Estimates from a network trained on simulations for known or invented materials (not calculations)

[ML-r²SCAN shifted to the HSE06 gap] Al2 S1 Se1 Sr1 Te2 (R3m, #160): direct absorption coefficient at 589 nm = 0 per μm
[ML-r2SCAN] Al9 Fe7 La3 Mn1 (Pm-3m, #221): −ε′/ε″ (633 nm) = 0.1
[ML-r²SCAN+rVV10 shifted to the HSE06 gap] KNaZn2As2 (P-3m1): refractive index perpendicular to the c axis at 589 nm = 3.6
[ML-r2SCAN] Pd1 Pt2 V3 (Cmmm, #65): RMS Fermi velocity = 3.3 ×10⁵ m/s
[ML-r2SCAN] Au1 Ba1 P1 Zn2 (I4mm, #107): solar-weighted absorptance of an optically thick sample = 52 %
[ML-r2SCAN] B1 Mn1 Zn2 (Pnma, #62): largest local moment = 3.0 μ_B
[ML-r²SCAN shifted to the HSE06 gap] F6 Hf1 K1 Na1 (P-31c, #163): refractive index extrapolated to infinite wavelength = 1.39
[ML-r2SCAN] Al1 Cs1 Rb1 S4 Tl1 (C2/c, #15): vibrational free energy F_vib at T = 1000 K = -449 meV per atom
[ML-r2SCAN] Al5 Au3 In20 Ir2 Y10 (Amm2, #38): solar-weighted absorptance of an optically thick sample = 40 %
[ML-r²SCAN+rVV10] Bi1 K3 Se3 (P213, #198): 12 component of the elastic stiffness tensor in Voigt notation = 9 GPa
[ML-r2SCAN] Cu4 In3 Ni24 Y1 (P-6m2, #187): AU = 0.16
[ML-r2SCAN] Cu1 Sn1 Sr2 (P63/mmc, #194): E = 31 GPa